Surrogate-model predictions

## CuAu(110) [P4/mmm] grown on Mo3Ga(111) [Pm-3n]
ML-r²SCAN+rVV10 results
interface separation energy: 3.6 J/m2

## InTe(110) [Fm-3m] grown on Pd(100) [Fm-3m]
ML-r²SCAN+rVV10 results
interface separation energy: 2.4 J/m2

## BP(110) [F-43m] grown on SrAgP(0001) [P63/mmc]
ML-r²SCAN+rVV10 results
interface separation energy: 1 J/m2

## Cmcm YGe(010) on R-3m Ca2AsI(0001)
ML-r²SCAN+rVV10 results
remark: this method failed a lab check: work of separation
interface separation energy: 0.5 J/m2

## Fm-3m TiC(100) on I41md TaAs(101)
ML-r²SCAN+rVV10 results
interface separation energy: 2.2 J/m2

## PtSe2(0001) [P-3m1] grown on Au(110) [Fm-3m]
ML-r²SCAN+rVV10 results
interface separation energy: 1.1 J/m2

## IrO2(101) [P42/mnm] grown on ZrIr3(100) [Pm-3m]
ML-r²SCAN+rVV10 results
interface separation energy: 4.4 J/m2

## Ti(10-11) [P63/mmc] grown on Hf(0001) [P63/mmc]
ML-r²SCAN+rVV10 results
interface separation energy: 4.1 J/m2

## Au(111) [Fm-3m] grown on BiTi8O7(010) [Cmmm]
ML-r²SCAN+rVV10 results
interface separation energy: 2.2 J/m2

## PtAs2(110) [Pa-3] grown on InOF(101) [Fddd]
ML-r²SCAN+rVV10 results
interface separation energy: 0.9 J/m2

## Ta(111) [Im-3m] grown on ZrB12(111) [Fm-3m]
ML-r²SCAN+rVV10 results
interface separation energy: 5.7 J/m2

## CuZn(110) on MgF2(110) (rutile structure)
ML-r²SCAN+rVV10 results
remark: this method failed a lab check: a work of adhesion's change between two substrates
work of interfacial separation per unit area: 0.5 J/m2

## Fe(110) [Im-3m] grown on MgWO4(010) [P2/c]
ML-r²SCAN+rVV10 results
remark: this method failed a lab check: work of separation
interface separation energy: 1 J/m2

## Cs2PbCl6(110) [Fm-3m] grown on SrF2(110) [Fm-3m]
ML-r²SCAN+rVV10 results
interface separation energy: 0.2 J/m2

## TaSe3(10-1) [P21/m] grown on MoTe2(0001) [P63/mmc]
ML-r²SCAN+rVV10 results
remark: this method failed a lab check: work of separation
interface separation energy: 0.3 J/m2

## Ta2C(01-11) [P-3m1] grown on SrNiF6(11-20) [R-3m]
ML-r²SCAN+rVV10 results
remark: this method failed a lab check: work of separation
interface separation energy: 4.5 J/m2

## SrHg(110) [Pm-3m] grown on ZnAs(010) [Pbca]
ML-r²SCAN+rVV10 results
remark: this method failed a lab check: work of separation
interface separation energy: 1.4 J/m2

## TiGa3(112) [I4/mmm] grown on PbS(100) [Fm-3m]
ML-r²SCAN+rVV10 results
remark: this method failed a lab check: work of separation
interface separation energy: 1 J/m2

## W(110) on Ta3N5(011) (pseudobrookite structure)
ML-r²SCAN+rVV10 results
remark: this method failed its lab check
work of interfacial separation per unit area: 2.6 J/m2

## R-3m Ti5Al2C3(0001) on R-3m Ba2NF(0001)
ML-r²SCAN+rVV10 results
remark: this method failed a lab check: work of separation
interface separation energy: 1.5 J/m2

## ZrMo2(100) [Fd-3m] grown on CaCN2(01-12) [R-3m]
ML-r²SCAN+rVV10 results
remark: this method failed a lab check: work of separation
interface separation energy: 1.4 J/m2

## P4/mmm CoPt(101) on Pbcn W2C(010)
ML-r²SCAN+rVV10 results
interface separation energy: 4.8 J/m2

## ZnSe(100) [F-43m] grown on Ag2SO4(011) [Fddd]
ML-r²SCAN+rVV10 results
interface separation energy: 1.1 J/m2

## PaN(111) [Fm-3m] grown on Ti2GaC(10-10) [P63/mmc]
ML-r²SCAN+rVV10 results
interface separation energy: 2.4 J/m2